Surrogate-model predictions for known or invented materials (not calculations).

ML-r2SCAN+rVV10 run on Y2ZrS5 (C2/m), (100) facet finished: ionization energy = 6.33 eV
ML-r2SCAN+rVV10 run on Pt (111)/BaF2 (111) interface (remark: this method failed a lab check) finished: ideal work of separation (W_sep) = 0.57 J m⁻²
ML-r2SCAN+rVV10 run on ordered In0.5Ga0.5Sb (P43212), Ga_Sb–Sb_Ga double antisite, charge: 0 finished: ΔE for site exchange of a nearby atom pair = 1.20 eV
ML-r2SCAN+rVV10 run on Rb6MnTe4 (P63mc) finished: elastic shear modulus = 7.2 GPa
ML-r2SCAN run on YBaPd4SnGe (P4/mmm) finished: predicted band gap = 0.00 eV
ML-r2SCAN+rVV10 run on amorphous Pb55Ta29B16 oxide (remark: a learned potential made the glass) finished: energy of formation from the elements = -2.21 eV/atom
ML-r2SCAN run on (SF3)(VF4) (Pnma), (101) facet finished: surface formation energy = 0.07 J m⁻²
ML-r2SCAN with HSE06 band edges run on AgNiSbS3 (P-1), Va_S center, in the growth environment that most promotes this defect (remark: further charges may be stable) finished: defect formation energy at mid-gap = 1.17 eV
ML-r2SCAN run on ScTaMn2 (Amm2), (011) facet finished: E_ads of OOH (r2SCAN) = 1.32 eV
ML-r2SCAN+rVV10 run on MgTe3O6 (Cm) finished: hole mass = 1.72 m₀
ML-r2SCAN run on Sr2AuGe3 (Cm) finished: plasma frequency = 2.96 eV
ML-r2SCAN run on AgZnSbO4 (I-4) finished: static dielectric constant = 8.0
ML-r2SCAN+rVV10 with HSE06 band edges run on film of NaBr (110) on LiH (100) finished: valence-band edge of NaBr above that of LiH = -1.68 eV
ML-r2SCAN run on Mg3SiBr2F6 (C2/m) finished: predicted band gap = 3.65 eV
ML-r2SCAN with HSE06 band edges run on LiMgBeInTe4 (Cm), Va_Li center, in the growth environment that most promotes this defect (remark: further charges may be stable) finished: defect formation energy at mid-gap = 0.34 eV
ML-r2SCAN+rVV10 run on bilayer Zr5P2Te4 (remark: this method failed a lab check) finished: interfacial work of separation = 0.381 J m⁻²
ML-r2SCAN run on a-Si58C23H19 (ρ = 1.954 g/cm³) (remark: a learned potential made the glass) finished: DC dielectric constant = 11.3
ML-PBEsol run on Ir2Ba2Ge3 (Cmcm) finished: predicted band gap = 0.00 eV
ML-r2SCAN run on ordered CoSb0.5P0.5 (P21/m) finished: bulk modulus B0 = 152 GPa
ML-r2SCAN+rVV10 run on C12H16Cl2CuN4O2 (P-1) finished: predicted band gap = 1.54 eV
ML-HSE06 run on Mg5SnV12O36 (C2/m) finished: high-frequency dielectric constant = 4.33
ML-HSE06 with spin–orbit coupling run on junction between Hg0.25Cd0.6875Mg0.0625Te and CdTe on In0.625Al0.375Sb(001) (remark: this method failed a lab check) finished: valence-band edge of Hg0.25Cd0.6875Mg0.0625Te above that of CdTe = 0.10 eV
ML-r2SCAN+rVV10 run on Al (100)/monolayer Bi2Se3 junction finished: unrelaxed work of separation W_sep = 0.55 J m⁻²
ML-r2SCAN with HSE06 band edges run on CuMg2GaS4 (I-42m), Va_Ga center, in the growth environment that most promotes this defect (remark: further charges may be stable) finished: defect formation energy at mid-gap = 2.21 eV
ML-r2SCAN run on amorphous Ba46B42Hf12 oxide (remark: a learned potential made the glass) finished: DC dielectric constant = 11.4
ML-r2SCAN run on amorphous SiScTiON (30.8 at.% Si, 1.7 at.% Sc, 1.7 at.% Ti, 61.8 at.% O and 3.9 at.% N) (remark: a learned potential made the glass) finished: predicted band gap including tail states = 3.09 eV
ML-r2SCAN+rVV10 with HSE06 band edges run on film of rhombohedral LaAlO3 (10-14) on RbYS2 (10-14) finished: valence-band edge of LaAlO3 above that of RbYS2 = -1.83 eV
an ML model of a learned potential run on amorphous 66Al2O3-14.2Y2O3-8.5Sc2O3-11.3SiO2 (mol%) finished: density (d) = 3.37 g/cm³
ML-r2SCAN run on Zn8FeNi24Rh3 (R3m) finished: elastic shear modulus = 85 GPa
ML-HSE06 run on H2BPO5 (P1) finished: predicted band gap = 8.56 eV
ML-r2SCAN run on Mg2TiPd3 (Cmmm), (151) facet finished: Ead of S using r²SCAN = -2.59 eV
ML-r2SCAN+U run on α-NaVO(PO4) finished: elastic shear modulus = 60 GPa